Learned estimates of DFT results for possibly hypothetical materials:

Q: What does ML-HSE06+SOC give for the ZnS₀.₁₈₇₅Te₀.₈₁₂₅/AlAs₀.₄₃₇₅Sb₀.₅₆₂₅ heterojunction, coherently strained to (001)-oriented Al₀.₁₂₅Ga₀.₈₇₅Sb (remark: this method failed a lab check)?
A: The valence band offset E_v(first layer) − E_v(second layer) is -0.24 eV.

Task: estimate the ML-HSE06+SOC result for the Hg₀.₁₂₅Cd₀.₈₇₅S₀.₂₅Se₀.₇₅/gallium antimonide heterojunction, coherently strained to (001)-oriented GaSb (remark: this method failed a lab check).
Answer: valence band offset E_v(first layer) − E_v(second layer) -1.36 eV

Q: What does ML-HSE06+SOC give for the In₀.₃₁₂₅Ga₀.₆₈₇₅N/Al₀.₅₆₂₅Ga₀.₄₃₇₅N heterojunction, coherently strained to (0001)-oriented GaN (remark: this method failed a lab check)?
A: The valence band offset E_v(first layer) − E_v(second layer) is 0.72 eV.

Task: estimate the ML-HSE06+SOC result for the ZnSe₀.₈₇₅Te₀.₁₂₅/germanium heterojunction, coherently strained to (001)-oriented Ge (remark: this method failed a lab check).
Answer: valence band offset E_v(first layer) − E_v(second layer) -1.21 eV

Task: estimate the ML-HSE06+SOC result for the In₀.₅₆₂₅Ga₀.₄₃₇₅P₀.₂₅Sb₀.₇₅/gallium antimonide heterojunction, coherently strained to (110)-oriented AlAs₀.₅Sb₀.₅ (remark: this method failed a lab check).
Answer: valence band offset E_v(first layer) − E_v(second layer) -0.08 eV

Task: estimate the ML-HSE06+SOC result for the In₀.₀₆₂₅Ga₀.₉₃₇₅N/Mg₀.₃₁₂₅Cd₀.₂₅Zn₀.₄₃₇₅O heterojunction, coherently strained to (101̄0)-oriented Al₀.₅₆₂₅Ga₀.₄₃₇₅N (remark: this method failed a lab check).
Answer: valence band offset E_v(first layer) − E_v(second layer) 0.22 eV

Task: estimate the ML-HSE06+SOC result for the Al₀.₅₆₂₅Ga₀.₄₃₇₅As/Al₀.₅Ga₀.₅As₀.₇₅P₀.₂₅ heterojunction, coherently strained to (001)-oriented GaAs (remark: this method failed a lab check).
Answer: valence band offset E_v(first layer) − E_v(second layer) 0.05 eV

Task: estimate the ML-HSE06+SOC result for GaAs0.4375P0.5625/Al0.625Ga0.375As0.4375P0.5625 on In0.375Ga0.625P(001) (remark: this method failed a lab check).
Answer: valence band offset E_v(first layer) − E_v(second layer) 0.37 eV

Q: What does ML-HSE06+SOC give for the In₀.₁₈₇₅Al₀.₂₅Ga₀.₅₆₂₅As/In₀.₃₁₂₅Al₀.₆₈₇₅P heterojunction, coherently strained to (110)-oriented InAs (remark: this method failed a lab check)?
A: The valence band offset E_v(first layer) − E_v(second layer) is 0.45 eV.

Q: What does ML-HSE06+SOC give for the AlAs₀.₈₇₅P₀.₁₂₅/Si₀.₈₇₅Sn₀.₁₂₅ heterojunction, coherently strained to (110)-oriented Ge (remark: this method failed a lab check)?
A: The valence band offset E_v(first layer) − E_v(second layer) is -0.77 eV.

Task: estimate the ML-HSE06+SOC result for the magnesium selenide/Al₀.₇₅Ga₀.₂₅Sb heterojunction, coherently strained to (001)-oriented InAs₀.₅P₀.₅ (remark: this method failed a lab check).
Answer: valence band offset E_v(first layer) − E_v(second layer) -2.32 eV

Task: estimate the ML-HSE06+SOC result for the InAs₀.₇₅Sb₀.₂₅/indium arsenide heterojunction, coherently strained to (001)-oriented In₀.₇₅Al₀.₂₅As (remark: this method failed a lab check).
Answer: valence band offset E_v(first layer) − E_v(second layer) 0.33 eV

Q: What does ML-HSE06+SOC give for the Al₀.₆₈₇₅Ga₀.₃₁₂₅As/Al₀.₉₃₇₅Ga₀.₀₆₂₅As₀.₅₆₂₅Sb₀.₄₃₇₅ heterojunction, coherently strained to (110)-oriented In₀.₃Ga₀.₇As (remark: this method failed a lab check)?
A: The valence band offset E_v(first layer) − E_v(second layer) is -0.38 eV.

Task: estimate the ML-HSE06+SOC result for the Si₀.₈₇₅Ge₀.₁₂₅/Si₀.₆₈₇₅Ge₀.₃₁₂₅ heterojunction, coherently strained to (001)-oriented Si₀.₄₃₇₅Ge₀.₅₆₂₅ (remark: this method failed a lab check).
Answer: valence band offset E_v(first layer) − E_v(second layer) -0.09 eV

Task: estimate the ML-HSE06+SOC result for the GaAs₀.₃₁₂₅P₀.₆₈₇₅/AlAs₀.₈₁₂₅Sb₀.₁₈₇₅ heterojunction, coherently strained to (110)-oriented GaAs (remark: this method failed a lab check).
Answer: valence band offset E_v(first layer) − E_v(second layer) -0.06 eV

Task: estimate the ML-HSE06+SOC result for the aluminum antimonide/In₀.₆₈₇₅Ga₀.₃₁₂₅As₀.₄₃₇₅Sb₀.₅₆₂₅ heterojunction, coherently strained to (001)-oriented InAs (remark: this method failed a lab check).
Answer: valence band offset E_v(first layer) − E_v(second layer) -0.28 eV

Task: estimate the ML-HSE06+SOC result for the In₀.₇₅Ga₀.₂₅As/GaAs₀.₈₁₂₅P₀.₁₈₇₅ heterojunction, coherently strained to (001)-oriented GaAs (remark: this method failed a lab check).
Answer: valence band offset E_v(first layer) − E_v(second layer) 0.33 eV

Q: What does ML-HSE06+SOC give for the Hg₀.₄₃₇₅Zn₀.₂₅Cd₀.₃₁₂₅Se/In₀.₉₃₇₅Al₀.₀₆₂₅As heterojunction, coherently strained to (001)-oriented ZnTe (remark: this method failed a lab check)?
A: The valence band offset E_v(first layer) − E_v(second layer) is -0.40 eV.

Task: estimate the ML-HSE06+SOC result for GaAs/Al0.25Ga0.75As on GaAs0.75Sb0.25(110) (remark: this method failed a lab check).
Answer: valence band offset E_v(first layer) − E_v(second layer) 0.15 eV

Task: estimate the ML-HSE06+SOC result for In0.75Ga0.25As/Al0.125Ga0.875As0.1875Sb0.8125 on GaSb(001) (remark: this method failed a lab check).
Answer: valence band offset E_v(first layer) − E_v(second layer) -0.39 eV

Task: estimate the ML-HSE06+SOC result for the In₀.₃₁₂₅Ga₀.₆₈₇₅As₀.₇₅Sb₀.₂₅/In₀.₈₇₅Al₀.₁₂₅As₀.₀₆₂₅P₀.₉₃₇₅ heterojunction, coherently strained to (001)-oriented GaSb (remark: this method failed a lab check).
Answer: valence band offset E_v(first layer) − E_v(second layer) 0.57 eV

Task: estimate the ML-HSE06+SOC result for the Hg₀.₅Mg₀.₅S/In₀.₀₆₂₅Ga₀.₉₃₇₅As₀.₇₅P₀.₂₅ heterojunction, coherently strained to (001)-oriented Ge (remark: this method failed a lab check).
Answer: valence band offset E_v(first layer) − E_v(second layer) -1.24 eV

Q: What does ML-HSE06+SOC give for In0.4375Al0.5625As/In0.75Al0.25As on InP(001) (remark: this method failed a lab check)?
A: The valence band offset E_v(first layer) − E_v(second layer) is -0.22 eV.

Task: estimate the ML-HSE06+SOC result for the Si₀.₁₈₇₅Ge₀.₆₈₇₅Sn₀.₁₂₅/Si₀.₇₅Ge₀.₂₅ heterojunction, coherently strained to (001)-oriented Si₀.₇₈₁₂₅Ge₀.₂₁₈₇₅ (remark: this method failed a lab check).
Answer: valence band offset E_v(first layer) − E_v(second layer) 0.87 eV